ML estimates for possibly hypothetical materials (not simulated directly).

ML-r2SCAN+rVV10 gives trigonal C$_{12}$H$_{24}$I$_{2}$FeN$_{24}$O$_{6}$ (P3m1) a hole mass of 18 m_e.

ML-r2SCAN+rVV10 gives Ra4Te3S (Cmmm) a hole mass of 0.9 m_e.

ML-r2SCAN+rVV10 gives MgGa2Br2Cl6 (P-3) a hole mass of 7 m_e.

ML-r2SCAN+rVV10 predicts that monoclinic C$_{3}$Rb$_{9}$Al$_{3}$HfO$_{14}$P$_{3}$ (Cc) has a hole mass of 15 m_e.

ML-r2SCAN+rVV10 predicts that monoclinic Zn$_{3}$NpSe$_{2}$Br$_{6}$ (C2/m) has a hole mass of 2.9 m_e.

ML-r2SCAN+U gives rhombohedral Mg$_{2}$UVO$_{6}$ (R$\bar{3}$m) a hole mass of 6 m_e.

ML-r2SCAN+U gives triclinic BaVF$_{6}$ (P$\bar{1}$) a hole mass of 22 m_e.

ML-r2SCAN meta-GGA predicts that orthorhombic Mg$_{2}$ZnNiS$_{4}$O$_{16}$ (Cmm2) has a hole mass of 7 m_e.

ML-r2SCAN meta-GGA predicts that trigonal LaMnPoO$_{6}$ (P$\bar{3}$1c) has a hole mass of 6 m_e.

ML-r2SCAN+U predicts that LiCr(AsSe4)F (P-1) has a hole mass of 1.4 m_e.

ML-r2SCAN+U gives Ca2FeAlO5 (Pmc21) a hole mass of 1.9 m_e.

ML-r2SCAN+rVV10 gives monoclinic Sr$_{2}$Ca$_{4}$Sb$_{2}$AsAt$_{3}$ (Pm) a hole mass of 0.6 m_e.

ML-r2SCAN meta-GGA gives orthorhombic K$_{2}$CuAlAs$_{2}$ (Ibam) a hole mass of 0.7 m_e.

ML-r2SCAN+rVV10 gives Ba5OS4 (Immm) a hole mass of 1.1 m_e.

ML-r2SCAN+U gives monoclinic NH$_{4}$RhBP$_{2}$O$_{8}$(OH) (P2$_{1}$/c) a hole mass of 8 m_e.

ML-r2SCAN meta-GGA gives tetragonal Hf$_{2}$GeN$_{4}$ (P4$_{1}$22) a hole mass of 1.1 m_e.

ML-r2SCAN meta-GGA predicts that rhombohedral Ba$_{3}$NiPdO$_{6}$ (R$\bar{3}$c) has a hole mass of 4 m_e.

ML-r2SCAN meta-GGA gives trigonal RbInSeO$_{4}$ (P31c) a hole mass of 5 m_e.

ML-r2SCAN+rVV10 gives Sr2ZnSi2S7 (C2/c) a hole mass of 1.6 m_e.

ML-r2SCAN meta-GGA predicts that rhombohedral Nd$_{3}$TlGe$_{3}$S$_{12}$ (R3c) has a hole mass of 2.5 m_e.

ML-r2SCAN+rVV10 predicts that triclinic SrLi$_{2}$CaAg$_{2}$Cl$_{8}$ (P$\bar{1}$) has a hole mass of 5 m_e.

ML-r2SCAN meta-GGA gives monoclinic KRh$_{5}$S$_{8}$ (C2/m) a hole mass of 1.7 m_e.

ML-r2SCAN+rVV10 predicts that ZnF2·4H2O (Pca21) has a hole mass of 6 m_e.

ML-r2SCAN meta-GGA gives PtAuSbS6 (P-31c) a hole mass of 1.1 m_e.